A fitted model's guesses for materials that may not exist (not first-principles results).

At the ML-r²SCAN with HSE06's shift level, glassy HfON (37.2 at.% Hf, 39.6 at.% O and 23.2 at.% N) (remark: a learned potential made the glass; this method failed a lab check) shows a predicted band gap energy by the Tauc method of 3.46 eV.